Values estimated by a neural network for materials that may not exist

Bi2Cr4ZnSb3 (P-4m2) was studied in ML-DFT (r2SCAN), where its bulk resistivity × electron mean free path equals 36.2 ×10⁻¹⁶ Ω m².
Hf5Ge3C (P63/mcm) was studied in ML-DFT (r2SCAN), where its bulk resistivity × electron mean free path equals 20.7 ×10⁻¹⁶ Ω m².
Ti4MoBi (C2/m) was studied in ML-DFT (r2SCAN), where its bulk resistivity × electron mean free path equals 21.6 ×10⁻¹⁶ Ω m².
Within ML-DFT (r2SCAN), Ce3Al (#221) is found to have a bulk resistivity × electron mean free path of 18.3 ×10⁻¹⁶ Ω m².
LaIrIn5 (P4/mmm) was studied in ML-DFT (r2SCAN), where its bulk resistivity × electron mean free path equals 18.9 ×10⁻¹⁶ Ω m².
Eu2Ir2O7 (#227) was studied in ML-DFT (r2SCAN), where its bulk resistivity × electron mean free path equals 35.6 ×10⁻¹⁶ Ω m².
Within ML-DFT (r2SCAN), Lu6C2O2N (C2/m) is found to have a bulk resistivity × electron mean free path of 30.4 ×10⁻¹⁶ Ω m².
Within ML-DFT (r2SCAN), CaLaAg9Sn2 (#155) is found to have a bulk resistivity × electron mean free path of 23.3 ×10⁻¹⁶ Ω m².
Within ML-DFT (r2SCAN), Rh3Pd2Ga3 (Immm) is found to have a bulk resistivity × electron mean free path of 13.6 ×10⁻¹⁶ Ω m².
Rh4MgZn5 (#123) was studied in ML-DFT (r2SCAN), where its bulk resistivity × electron mean free path equals 12.8 ×10⁻¹⁶ Ω m².
Al3Zr13 (#38) was studied in ML-DFT (r2SCAN), where its bulk resistivity × electron mean free path equals 24.7 ×10⁻¹⁶ Ω m².
Within ML-DFT (r2SCAN), W3Ga4 (#139) is found to have a bulk resistivity × electron mean free path of 14.4 ×10⁻¹⁶ Ω m².